Neural-network predictions for known or invented materials

With ML-r2SCAN+rVV10, we obtain for BaCa3CdTe5 in I41/a an estimated bandgap energy of 1.7 eV.

With ML-r2SCAN, quasi-harmonic to first order, we obtain for tetragonal HfGa₂Ge in I4/mmm a mean linear thermal expansion coefficient at 300 K from r2SCAN of 15 ×10⁻⁶ K⁻¹.

With ML-r²SCAN, we obtain for orthorhombic NiBi(1 3 2) surface in Cmcm a surface energy γ of 0.6 J/m².

Calculations on Co(0001)/rutile-type MgF₂(101) with ML-r2SCAN+rVV10 with HSE06 band edges yield a Schottky barrier to the conduction band of 3.4 eV.